# Neural-network predictions (not simulated directly)

ML-r2SCAN with HSE06's shift run on a-TiO₂-PbO (43 mol% PbO, balance TiO₂) (remark: a learned potential made the glass; this method failed a lab check) finished: estimated Tauc gap = 3.55 eV
ML-DFT (r2SCAN) run on NdVO₃ in #167 finished: shear modulus = 81 GPa